Surrogate-model predictions

crystal; functional; remark; work of separation per unit area [J m⁻²]
I4/mcm Co2B (110)/F-43m BeS (100) stack; surrogate r2SCAN+rVV10; this method failed a lab check: work of separation; 2.53
P-62m TaN(11-20) on C2/m Ga2O3(100); surrogate r2SCAN+rVV10; this method failed a lab check: work of separation; 1.42